A fitted model's guesses for possibly hypothetical materials.

ML-DFT (r2SCAN) predicts that Au in Ta at 750 K has a segregation free energy at grain boundaries (ΔF_seg) of -0.53 eV. ML-r²SCAN+rVV10 predicts that the (001) surface plane of orthorhombic Mg5As4 (space group Cmce) (from the bulk band edges) has an ionization potential of 4.11 eV.